ML estimates for materials that may not exist.

We ran ML-r²SCAN+rVV10 shifted to the HSE06 gap on Cs8ScTi4In7Te16 (space group P2_1) and found that its birefringence at 589 nm is 0.42.
We ran ML-r²SCAN shifted to the HSE06 gap on Zn4BeO5 (space group Cc) and found that its birefringence at 589 nm is 0.0156.
We ran ML-r²SCAN+rVV10 shifted to the HSE06 gap on Cs20Tl2Bi3As5Au10 (space group P1) and found that its birefringence at 589 nm is 0.95.
When MgCd2Se3 (space group Imm2) is calculated with ML-r²SCAN+rVV10 shifted to the HSE06 gap, the birefringence at 589 nm is 0.0116.
When Sr2PWO6 (space group P21/m) is calculated with ML-r²SCAN+U shifted to the HSE06 gap, the birefringence at 589 nm is 0.126.
We ran ML-r²SCAN+U shifted to the HSE06 gap on Cs2YInCo2F12 (space group P-1) and found that its birefringence at 589 nm is 0.0134.
When Li4Mn4In6Ge2Se19 (space group P1) is calculated with ML-r²SCAN+rVV10 shifted to the HSE06 gap, the birefringence at 589 nm is 0.066.
We ran ML-r²SCAN+rVV10 shifted to the HSE06 gap on Cs2BaAg2Sb2 (space group R-3m) and found that its birefringence at 589 nm is 1.21.
We ran ML-r²SCAN shifted to the HSE06 gap on KCu2InCl8 (space group R3) and found that its birefringence at 589 nm is 0.191.
We ran ML-r²SCAN shifted to the HSE06 gap on Sm2Mg2GeO7 (space group P-42_1m) and found that its birefringence at 589 nm is 0.0181.
When HfV3O9 (space group C2/c) is calculated with ML-r²SCAN shifted to the HSE06 gap, the birefringence at 589 nm is 0.142.
We ran ML-r²SCAN shifted to the HSE06 gap on zinc bisulfate (Zn(HSO4)2) (space group P2_1/c) and found that its birefringence at 589 nm is 0.034.
We ran ML-r²SCAN shifted to the HSE06 gap on PdNbF6 (space group I4/mmm) and found that its birefringence at 589 nm is 0.037.
We ran ML-r²SCAN shifted to the HSE06 gap on AcBiO3 (space group Pnma) and found that its birefringence at 589 nm is 0.067.
When C5H6S2O2 (space group Ibam) is calculated with ML-r²SCAN+rVV10 shifted to the HSE06 gap, the birefringence at 589 nm is 0.35.
When K2Na2CeO4 (space group C2/m) is calculated with ML-r²SCAN shifted to the HSE06 gap, the birefringence at 589 nm is 0.146.
When CrNiRuO6 (space group P4_2nm) is calculated with ML-r²SCAN+U shifted to the HSE06 gap, the birefringence at 589 nm is 0.42.
We ran ML-r²SCAN shifted to the HSE06 gap on NaGaCr2O8 (space group Cm) and found that its birefringence at 589 nm is 0.073.
We ran ML-r²SCAN+U shifted to the HSE06 gap on Na4Ni(Sb2O7)F2 (space group Imma) and found that its birefringence at 589 nm is 0.044.
We ran ML-r²SCAN shifted to the HSE06 gap on AgGeTaS5 (space group P-1) and found that its birefringence at 589 nm is 0.83.
We ran ML-r²SCAN shifted to the HSE06 gap on Y2O2S (space group P63/mmc) and found that its birefringence at 589 nm is 0.0157.
When Pr2Fe2Te3Se2 (space group I4/mmm) is calculated with ML-r²SCAN shifted to the HSE06 gap, the birefringence at 589 nm is 0.67.
When K4UNbAg4Se8 (space group C2/m) is calculated with ML-r²SCAN+rVV10 shifted to the HSE06 gap, the birefringence at 589 nm is 0.56.
When As16H14CoB8 (space group P2_1/c) is calculated with ML-r²SCAN+rVV10 shifted to the HSE06 gap, the birefringence at 589 nm is 0.30.